At the ML model of a dielectric-dependent hybrid + spin-orbit coupling level, β-In0.25Ga1.75O3/β-Al0.75Ga1.25O3 on β-Al0.5In0.25Ga1.25O3(−201) (remark: this method failed a lab check) shows a band offset VBM(β-In0.25Ga1.75O3) − VBM(β-Al0.75Ga1.25O3) of 0.2 eV.
According to ML-HSE06 on a learned potential's paths, F migration by the vacancy mechanism in Na2Cu12Ag3F25 (Pm) (charge: -1, path: the easiest) has a migration barrier of 0.3 eV.
At the ML-r2SCAN+U level, Nb6Cu11O26 (P-1) shows a hole effective mass m_h* of 14 m_0.
At the ML-r2SCAN level, a Mo3Pb/a-HfSiO4 stack (remark: a learned potential made the glass; this method failed a lab check) shows an effective metal work function of 4.4 eV.
At the ML-r2SCAN with HSE06 band edges level, Al incorporated on the C sublattice (Al_C) in Y4Dy8C9 (P4/mnc) (remark: further charges may be stable; 4f levels left out) shows a donor level (+/0) above E_v of 0.4 eV.
At the ML-HSE06 level, the (010) surface of ZnAlSiP3 (Cm) (from the bulk band edges) shows an ionization potential of 5.8 eV.
At the ML-r2SCAN+U level, Na3CaFe2(PO4)3 (P-1) shows a predicted energy band gap of 3.4 eV.
According to ML-r2SCAN with HSE06's shift, amorphous Ge44Te6Se50 (remark: a learned potential made the glass; this method failed a lab check) has a predicted Tauc gap energy E_T of 1.0 eV.
According to ML-r2SCAN, Mg3Nb5Sn10 (I4/mcm) has an ω_p of 2.1 eV.
According to ML-r2SCAN, a PtSn contact on Si(001), with interfacial Se has a γ_int of 0.5 J/m^2.
According to ML-DD-RSH-CAM, Te vacancy in InGa2Te3 (C2/m) (remark: further charges may be stable) has an acceptor level (0/-) above E_v of 1.3 eV.
According to ML-r2SCAN, PtPdS2 (P42/m) (temperature: 300) has a Tr(κ_L)/3 of the isotopically pure material at room temperature (BTE, r2SCAN functional) of 27 W m⁻¹ K⁻¹.
According to ML-r2SCAN, the (10-14) surface of Y6Fe7 (R-3m) has a work function of 3.0 eV.
At the ML-r2SCAN level, V2GaLaO8 (Pnma) (remark: without LO-TO splitting) shows a highest optical phonon frequency at Γ of 971 cm⁻¹.
According to ML-r2SCAN+rVV10 with HSE06 band edges, Ca(001) deposited on LaScO3(001) (orthorhombic perovskite structure) has an n-type Schottky barrier height of 1.3 eV.
At the ML-r2SCAN level, LiUO2(SbO4) (P-1) shows an ε_∞ (r2SCAN) of 3.8.
At the ML-r2SCAN level, Rb9AlB4PtO13 (P-1) shows an ε_s of 7.
At the ML-r2SCAN+rVV10 with HSE06 band edges level, cubic LaN(100)/tetragonal Sr3Ti2O7(001) shows a band offset VBM(LaN) − VBM(Sr3Ti2O7) of 2.2 eV.
According to ML-HSE06, a (10-1) slab of SbSnBS4 (P21) (from the bulk band edges) has an ionization potential of 5.8 eV.
At the ML-r2SCAN level, a (31-1) slab of Ga3Ir2Mg2 (C2/m) shows a work function of 4.1 eV.
According to an ML model of a dielectric-dependent hybrid + spin-orbit coupling, BaTiO3/Sr0.5Ca0.5Sn0.25Ti0.75O3 on BaSnO3(001) (remark: this method failed a lab check) has a band offset VBM(BaTiO3) − VBM(Sr0.5Ca0.5Sn0.25Ti0.75O3) of 0.3 eV.
At the ML-r2SCAN with HSE06's shift level, amorphous Sn53Zn24W14Zr9 oxide (remark: a learned potential made the glass; this method failed a lab check) shows a predicted Tauc gap energy E_T of 3.3 eV.
According to ML-r2SCAN with HSE06's shift, amorphous W65Al35 oxide (remark: a learned potential made the glass; this method failed a lab check) has a predicted Tauc gap energy E_T of 4.2 eV.
At the ML-HSE06 + spin-orbit coupling level, the GaAsP (P fraction 0.625)/Hg0.4375Zn0.5625S0.4375Se0.4375Te0.125 heterojunction on a (001) InP substrate (remark: this method failed a lab check) shows a band offset VBM(GaAs0.375P0.625) − VBM(Hg0.4375Zn0.5625S0.4375Se0.4375Te0.125) of 0.5 eV.